# Learned estimates of DFT results for possibly hypothetical materials (not simulated directly)

[ML-r2SCAN+rVV10] NaLiGe [R-3m]: ΔHf = -0.26 eV per atom
[ML-r²SCAN] indium telluride chloride (InTeCl) [P2_1/c]: ΔHf = -0.88 eV per atom